However they are worded, all statements below give machine-learned estimates of the named method's results, not calculations or measurements. Some random noise has been added.

Turning to chromium at an interstitial site at the interface of Si(111) with an overlayer of ZrIr3 (relaxed from COD 1523584) (remark: an idealized interface), the surrogate r2SCAN dopant segregation energy (positive if the dopant prefers the semiconductor interior to every interface site) amounts to about -1.6 eV.
With exchange and correlation described by surrogate r2SCAN, the energy of segregation (dopant at the optimal interface site minus dopant in the semiconductor) for the copper interstitial at the buried interface of Ti3Sb-covered Si(001) (remark: an idealized interface) is -1.43 eV.
The entry for the titanium interstitial at the Si(001) face beneath a layer of Sc (hcp) (remark: an idealized interface) records the surrogate r2SCAN dopant segregation energy as -2.1 eV.
For a system consisting of the nickel interstitial at the boundary between SiGe(001) and a film of ZrSi2 (remark: an idealized interface), the surrogate r2SCAN segregation energy per atom (most stable interface position minus a position inside the semiconductor) is -1.65 eV.
The surrogate r2SCAN data give the segregation energy (final minus initial energy as the dopant leaves the semiconductor interior for the best interface site) for the Hf5Ge3/Si(110) interface with the ruthenium interstitial (remark: an idealized interface) as -3.6 eV.
The short answer is that the surrogate r2SCAN bulk-to-interface transfer energy (dopant energy at the best interface site minus that in the semiconductor) for the WSi2/Si(001) heterointerface hosting one carbon atom in place of a host Si atom (remark: an idealized interface) is 0.6 eV.
Surrogate r2SCAN predicts the dopant segregation energy (best interface site relative to the semiconductor interior, negative if the interface is preferred) for an interstitial tungsten atom placed at the a-PrYO3-on-Ge(001) interface (remark: an idealized interface; a learned potential made the glass) to be about -3.8 eV.
In this work, the interfacial segregation energy for nickel at an interstitial site sitting between the Al film and the Ge(001) surface (remark: an idealized interface) at the surrogate r2SCAN level is about -2.14 eV.
Going by surrogate r2SCAN, the interface segregation energy for one phosphorus atom in place of a host Si atom where HfB2 (AlB2 type) meets Si(001) (remark: an idealized interface) should be -1.3 eV.
Our surrogate r2SCAN estimate of the energy of segregation (dopant at the optimal interface site minus dopant in the semiconductor) for interstitial tantalum at an interface site in the HfC/Ge(111) stack (remark: an idealized interface) is -3.2 eV.
The surrogate r2SCAN data give the solute segregation energy (energy with the dopant at its preferred interface site less that with it in the semiconductor) for one bismuth atom in place of a host Si atom located at the Si(001)/Pt3Sn boundary (remark: an idealized interface) as -2.0 eV.
The segregation energy (dopant energy at the best interface site minus that inside the semiconductor) that surrogate r2SCAN assigns to the Nb/Si(110) interface with phosphorus substituting for Si (remark: an idealized interface) is -0.95 eV.
System: one sulfur atom in an interstitial position at an interface site in the CaGe/Ge(110) stack (remark: an idealized interface); functional: surrogate r2SCAN; interfacial segregation energy (energy at the preferred interface site, taking the semiconductor interior as zero): about -3.3 eV.
For an interface between Zn and Ge(001) containing vanadium at an interstitial site (remark: an idealized interface), the segregation energy (dopant energy at the best interface site minus that inside the semiconductor) expected from surrogate r2SCAN is -2.2 eV.
